Crystal & Method & Remark & Formation energy per atom [eV/atom] \\
\hline
non-crystalline Ta$_{0.47}$Bi$_{0.31}$Ti$_{0.22}$O$_{2.08}$ & ML-r2SCAN+rVV10 & a learned potential made the glass & -2.7 \\
a-Co$_{0.71}$In$_{0.06}$P$_{0.23}$ & ML-r²SCAN & a learned potential made the glass & -0.1 \\
amorphous Al73B14Si13 oxide & ML-r2SCAN+rVV10 & a learned potential made the glass & -3.1 \\
non-crystalline Ta$_{0.73}$Hf$_{0.13}$Sr$_{0.11}$Lu$_{0.03}$O$_{2.24}$ & ML-r2SCAN+rVV10 & a learned potential made the glass & -3.2 \\
amorphous Hf56Ti38Zr6 oxynitride with 32% N & ML-r2SCAN+rVV10 & a learned potential made the glass & -2.9 \\
non-crystalline Li$_{0.16}$Si$_{0.29}$N$_{0.3}$H$_{0.25}$ (ρ = 1.911 g/cm³) & ML-r2SCAN+rVV10 & a learned potential made the glass & -0.8 \\
non-crystalline Te$_{0.69}$Zr$_{0.19}$Ga$_{0.12}$O$_{1.94}$ & ML-r2SCAN+rVV10 & a learned potential made the glass & -1.7 \\
non-crystalline Zr$_{0.83}$Ta$_{0.17}$O$_{2.085}$ & ML-r2SCAN+rVV10 & a learned potential made the glass & -3.6 \\
non-crystalline Zr$_{0.6}$In$_{0.25}$Al$_{0.15}$O$_{1.8}$ & ML-r2SCAN+rVV10 & a learned potential made the glass & -3.2 \\
non-crystalline Y$_{0.66}$Si$_{0.2}$Zr$_{0.14}$O$_{1.67}$ & ML-r2SCAN+rVV10 & a learned potential made the glass & -3.7 \\
a-Fe$_{0.62}$Zr$_{0.23}$Ni$_{0.12}$Al$_{0.03}$ & ML-r²SCAN & a learned potential made the glass & 0.0 \\
non-crystalline In$_{0.44}$Te$_{0.4}$Sn$_{0.09}$Bi$_{0.07}$O$_{1.745}$ & ML-r2SCAN+rVV10 & a learned potential made the glass & -1.6 \\
non-crystalline Y$_{0.73}$As$_{0.04}$Se$_{0.23}$ & ML-r2SCAN+rVV10 & a learned potential made the glass & -0.9 \\
non-crystalline Ge$_{0.14}$Se$_{0.58}$S$_{0.28}$ & ML-r2SCAN+rVV10 & a learned potential made the glass & 0.0 \\
non-crystalline Ge$_{0.38}$Sb$_{0.16}$Te$_{0.38}$Se$_{0.08}$ & ML-r2SCAN+rVV10 & a learned potential made the glass & 0.0 \\
non-crystalline Sr$_{0.9}$Zr$_{0.1}$O$_{1.1}$ & ML-r2SCAN+rVV10 & a learned potential made the glass & -3.0 \\